Output of a DFT surrogate for real and hypothetical materials (not calculations):

According to ML-r2SCAN, La2Se2S [Aea2] (at 300 K) has an isotopically pure lattice thermal conductivity of 1.71 W/m-K. According to ML-HSE06 with spin–orbit coupling, Al0.6875Ga0.3125As/GaAs on InP(001) (remark: this method failed a lab check) has a valence band step from GaAs to Al<sub>0.6875</sub>Ga<sub>0.3125</sub>As of -0.40 eV.